# Machine-learning estimates for possibly hypothetical materials

ML-HSEsol predicts that As12P6RuO35 in P21 has an ε_s of 7.5. ML-PBE0 predicts that monoclinic BLaMoO6 in P21 has an ε_s of 11.3. ML-hybrid DFT (HSE06) predicts that triclinic InLa2O2S2Se in P1 has an ε_s of 17.8. ML-PBEsol+U gives rhombohedral Ni2O6SbTm in R3 an ε_s of 12.2. ML-r²SCANh gives triclinic Ba3Ge5In6S4Se18 in P1 an ε_s of 11.9. ML-DFT (r2SCAN) gives triclinic Bi2NaNbNi2O18Sb6 in P-1 an ε_s of 24.3. ML-hybrid DFT (HSE06) predicts that rhombohedral Ba3La4O9 in R3 has an ε_s of 29.8. ML-r²SCAN and r²SCAN+rVV10 gives Bi8ReAs7S24 in Cmmm an ε_s of 63.3. ML-DFT (r2SCAN) gives orthorhombic CsScSe5U in Cmcm an ε_s of 13.6. ML-r²SCANh predicts that triclinic Bi2ErGd6O13Si in P1 has an ε_s of 18.1. ML-DFT (r2SCAN) predicts that monoclinic Ca2GeS4Sr in Pm has an ε_s of 17.1. ML-r²SCAN+U and HSE06 predicts that triclinic B3CaCrSe7 in P1 has an ε_s of 12.6. ML-r²SCANh predicts that rhombohedral AlAsTeZn in R3m has an ε_s of 10.1. ML-DFT (r2SCAN) gives monoclinic Al4Ba6O15Y2 in P2/c an ε_s of 18.8. ML-r²SCANh predicts that tetragonal AgLiNp2O2Te2 in P-4m2 has an ε_s of 21.2. ML-DFT (r2SCAN) predicts that monoclinic Ge2NiO12Tl6 in C2 has an ε_s of 21.0. ML-r²SCANh predicts that chalcopyrite-type LiN2P has an ε_s of 8.2. ML-DFT (r2SCAN) predicts that rhombohedral B36CCu3Si9 in R3m has an ε_s of 15.1. ML-DFT (r2SCAN) predicts that InGaO3 in P63/mmc has an ε_s of 11.9. ML-DFT (r2SCAN) gives Sr4TiCdSi4N10 in Amm2 an ε_s of 15.4. ML-r²SCAN and HSE06 predicts that orthorhombic Be2Cr3InS8 in Pnnm has an ε_s of 11.1. ML-r²SCAN and r²SCAN+rVV10 predicts that hexagonal As3CsTh2 in P-6m2 has an ε_s of 20.8. ML-r²SCAN and r²SCAN+rVV10 predicts that tetragonal BeCd2MgSe4 in I-4 has an ε_s of 8.7. ML-DFT (r2SCAN) gives triclinic Ca2O9RaSi3 in P-1 an ε_s of 9.3. ML-r²SCAN+rVV10 gives rhombohedral Bi3SbTe6 in R3m an ε_s of 98. ML-DFT (r2SCAN) gives SrPa2O6 in P4bm an ε_s of 23.3. ML-DFT (r2SCAN) gives monoclinic Cu2LaO6Ta in P21/c an ε_s of 33.2. ML-DFT (r2SCAN) gives monoclinic InLiPb2Se4 in C2/m an ε_s of 69. ML-PBE0 gives Ca2ScTaSi2O10 in P-1 an ε_s of 16.4. ML-r²SCAN+rVV10 gives rhombohedral B3F3O3 in R-3c an ε_s of 3.62. ML-PBEsol+U gives orthorhombic CoCs2F6Tl in Immm an ε_s of 14.2. ML-r²SCAN+U and HSE06 gives rhombohedral cobalt metasilicate in R-3 an ε_s of 10.1.